ML-DFT-r2SCAN gives CoMo [Cmmm] a Debye sound velocity v<sub>D</sub> of 3.6 km s⁻¹.
ML-r2SCAN+U+rVV10 shifted to the HSE06 gap predicts that Ge<sub>2</sub>VO<sub>9</sub> [P2<sub>1</sub>] has a birefringence Δn at long wavelengths of 0.11.